Surrogate-model predictions

Q: What does ML-HSE06 give for diffusion of the P_O-Vac_O complex in HfO2 (hafnium oxide) (space group No. 14) (monoclinic, q = -1)?
A: The migration barrier is 3.21 eV.

Task: estimate the surrogate HSE06 result for the Se-Al pair (Se_O–Al_Zr) in monoclinic zirconia.
Answer: complex binding energy for neutral pair from neutral constituents (> 0 is attractive) 2.14 eV